Machine-learning estimates, not calculations

[ML-r2SCAN+rVV10] HfMo2(110)/V3Ge(110): work of separation = 5.44 J/m²
[ML-r2SCAN+rVV10] Pm-3m TiIr3(111) on P63mc GaN(0001)B (remark: this method failed a lab check: work of separation): work of separation = 2.9 J/m²